Q: What does ML-r2SCAN with HSE06 band edges give for HfGe on a 3C-SiC(100) substrate (remark: this method failed a lab check)?
A: The Schottky barrier Φn is 0.35 eV.